Output of a DFT surrogate for real and hypothetical materials (not calculations):

## amorphous silicon yttrium oxide (Si0.67Y0.33O1.835)
ML-r²SCAN results
remark: a learned potential made the glass
predicted energy gap including band tails: 4.72 eV

## a-S-Si-Sb (7 at.% Si and 6 at.% Sb, balance S)
ML-r2SCAN+D3 results
remark: a learned potential made the glass
predicted band gap E_g excluding band-tail states: 2.21 eV

## amorphous tantalum silicon aluminum strontium oxide (Ta0.46Si0.37Al0.12Sr0.05O2.12)
ML-HSE results
remark: a learned potential made the glass
predicted energy gap including band tails: 4.96 eV

## a-Al-Ta-O (cation ratio Al:Ta = 85:15)
ML-HSE results
remark: a learned potential made the glass
predicted energy gap including band tails: 5.14 eV

## a-Ge-As (49 at.% As, balance Ge)
ML-HSE results
remark: a learned potential made the glass
predicted band gap E_g excluding band-tail states: 1.59 eV

## a-Se-Ge-Ga-Si (31 at.% Ge, 16 at.% Ga and 8 at.% Si, balance Se)
ML-HSE results
remark: a learned potential made the glass
predicted band gap E_g excluding band-tail states: 1.91 eV

## a-As-S-Si (27 at.% S and 14 at.% Si, balance As)
ML-r2SCAN+D3 results
remark: a learned potential made the glass
predicted band gap E_g excluding band-tail states: 1.71 eV

## amorphous Si64Sc23Ta13 oxynitride with 39% N
ML-r²SCAN results
remark: a learned potential made the glass
predicted energy gap including band tails: 2.80 eV

## a-Si31.2Sc5.1O51N12.7
ML-r²SCAN results
remark: a learned potential made the glass
predicted energy gap including band tails: 3.45 eV

## a-Te-Sb-Si (30 at.% Sb and 29 at.% Si, balance Te)
ML-r2SCAN+D3 results
remark: a learned potential made the glass
predicted band gap E_g excluding band-tail states: 1.09 eV

## a-Si22Al15.1Ta1.5O42.9N18.4
ML-r²SCAN results
remark: a learned potential made the glass
predicted energy gap including band tails: 3.33 eV

## glassy La0.51Si0.49O1.496N0.166
ML-r²SCAN results
remark: a learned potential made the glass
predicted energy gap including band tails: 3.82 eV